Values estimated by a neural network

| crystal | symmetry | case | functional | formation energy [eV] |
|---|---|---|---|---|
| La3Au7Ga4 | C2/m | neutral La vacancy, La-rich | ML-DFT (r2SCAN) | 3.43 |
| YNi2B2 | C2/c | neutral Ni vacancy, Ni-rich | ML-DFT (r2SCAN) | 2.11 |
| TlO | P21/c | neutral oxygen vacancy (VO), O-rich | ML-DFT (r2SCAN) | 1.74 |
| InNbI3 | P-1 | neutral indium vacancy (VIn), In-rich | ML-r2SCAN+rVV10 | 0.18 |
| Sr3CuO4 | R3 | neutral oxygen vacancy (VO), O-rich | ML-DFT (r2SCAN) | 3.08 |
| SbSc4Te3 | I4/mmm | neutral tellurium vacancy (VTe), Te-rich | ML-r2SCAN+rVV10 | 3.50 |
| CrCu6Sn4 | P-6m2 | neutral copper vacancy (VCu), Cu-rich | ML-DFT (r2SCAN) | 0.00 |
| HfMnNiAl5 | I4mm | neutral Ni vacancy, Ni-rich | ML-DFT (r2SCAN) | 1.68 |